monolayer SnS on Ru(0001) by ML-r2SCAN+rVV10 with HSE06 band edges (remark: this method failed a lab check) → Schottky barrier to the conduction band 0.82 eV
Cc Cu2GeS3(010) on P213 OsSi(110) by ML-r2SCAN+rVV10 with HSE06 band edges → VBO (Cu₂GeS₃ relative to OsSi) -0.55 eV
rhombohedral Y₂SnSe [R-3m, #166], (10-17) slab by ML-r2SCAN meta-GGA → work function Φ 3.82 eV
AgSbS2 [Pnma], Ag and Sb on each other's sites, charge: 0 by ML-r2SCAN+rVV10 → ΔE for site exchange of a nearby atom pair 1.08 eV
tetragonal HfRh₄Zn₂Ga [P4/mmm, #123] by ML-HSE06 hybrid DFT → estimated band gap 0.00 eV
rhombohedral SrZrN₂ [R-3m, #166], (10-14) slab, from the bulk band edges by ML-HSE06 hybrid DFT → ionization energy 3.26 eV
orthorhombic HfTaB₂ [Amm2, #38] by ML-r2SCAN+rVV10 → formation energy from the elements -0.85 eV per atom
Ag(001) on ZnAl2O4(001) (spinel structure) by ML-r2SCAN+rVV10 (remark: this method failed a lab check) → work of separation W_sep 0.75 J m-2
49.4TiO₂–23.5Y₂O₃–27.2ZnO glass (mol%) by ML-r2SCAN meta-GGA (remark: a learned potential made the glass) → ε(0) 21.8
Cs2Ag2Cu2TaVTe8 [P21], temperature: 300 by ML-r2SCAN+rVV10 → average LTC at room temperature excluding isotope scattering, from r2SCAN Boltzmann transport calculations 0.39 W m⁻¹ K⁻¹
monoclinic Zn₄Ga₃Al₅O₁₆ [P2, #3], Fe interstitial defect by an ML model of the study of a defect (r2SCAN, against HSE06's band edges) (remark: further charges may be stable) → defect formation enthalpy at mid-gap E_F under the growth conditions most favourable to the defect 2.64 eV
tetragonal Y₂MoC₂ [P4₂/mnm, #136], (0 0 1) slab by an ML model of the study of adsorption in HSE06 (starting from r2SCAN's structures) → adsorption energy E_ads of H at the HSE06 level -1.16 eV
trigonal Ra₃MnPb₂O₆ [P-3m1, #164], (0001) slab by ML-r2SCAN meta-GGA → ionization energy 2.95 eV
orthorhombic Ca₃VN₃ [Cmcm, #63], N-site C by ML-r2SCAN with HSE06 band edges (remark: further charges may be stable) → (0/−1) level relative to the valence band maximum 0.85 eV
hexagonal Nb₄VN₆ [P6₃22, #182] by ML-r2SCAN meta-GGA → electron-phonon resistivity at 300 K 96 micro-ohm cm
tetragonal CrCu₈ [I4/mmm, #139], (1 0 5) slab by ML-RPBE → E_ad of H using RPBE -0.22 eV
two-layer CrOI by ML-r2SCAN+rVV10 (remark: this method failed a lab check) → ideal work of separation 0.265 J m-2
B₈₀H₂₀ glass (mass density 1.964 g cm⁻³) by ML-r2SCAN+rVV10 (remark: a learned potential made the glass) → Young's modulus E 222 GPa
monoclinic Fe₈Ni₂IrRh [Pm, #6] by ML-HSE06 hybrid DFT → estimated band gap 0.00 eV
Pt [Fm-3m], dilute S solute by ML-r2SCAN meta-GGA → solution energy E_sol (elemental solute reference) 1.76 eV
monoclinic Ta₂TeO₈ [C2/m, #12] by ML-HSE06 hybrid DFT → formation energy from the elements -2.13 eV per atom
orthorhombic LaCr₄Ni₄P₅ [Imm2, #44] by ML-r2SCAN meta-GGA → electron-phonon resistivity at 300 K 149 micro-ohm cm
monoclinic mercury(II) metavanadate [C2/m, #12], O vacancy (v_O) diffusion, ion charge: -2, path: the easiest by ML-r2SCAN on a learned potential's paths → migration energy 0.49 eV
Sc8Ag4Ga3Ge [P4/mmm], neutral Ga vacancy, Ga-rich by ML-r2SCAN meta-GGA → formation energy E_f 2.33 eV